# Estimates from a network trained on simulations for known or invented materials (not calculations)

1. junction between NaTaO₃ and LaₓY₁₋ₓScO₃ (x = 0.5), strained to LaAl₀.₇₅Sc₀.₂₅O₃ (001): an ML model of a dielectric-dependent hybrid + spin-orbit coupling (remark: this method failed a lab check) conduction band step from NaTaO₃ to La₀.₅Y₀.₅ScO₃ 2.29 eV
2. junction between β-Al₀.₂₅In₀.₂₅Ga₁.₅O₃ and β-(ScₓGa₁₋ₓ)₂O₃ (x = 0.375), strained to β-Ga₂O₃ (001): an ML model of a dielectric-dependent hybrid + spin-orbit coupling (remark: this method failed a lab check) conduction band step from β-Al₀.₂₅In₀.₂₅Ga₁.₅O₃ to β-Sc₀.₇₅Ga₁.₂₅O₃ 0.73 eV
3. junction between β-AlGaO₃ and β-(AlₓGa₁₋ₓ)₂O₃ (x = 0.375), strained to β-Al₁.₂₅In₀.₂₅Ga₀.₅O₃ (2̄01): an ML model of a dielectric-dependent hybrid + spin-orbit coupling (remark: this method failed a lab check) conduction band step from β-AlGaO₃ to β-Al₀.₇₅Ga₁.₂₅O₃ -0.26 eV
4. junction between β-(InₓGa₁₋ₓ)₂O₃ (x = 0.125) and β-Al₁.₂₅In₀.₅Ga₀.₂₅O₃, strained to β-Al₀.₅Ga₁.₅O₃ (010): an ML model of a dielectric-dependent hybrid + spin-orbit coupling (remark: this method failed a lab check) conduction band step from β-In₀.₂₅Ga₁.₇₅O₃ to β-Al₁.₂₅In₀.₅Ga₀.₂₅O₃ 0.63 eV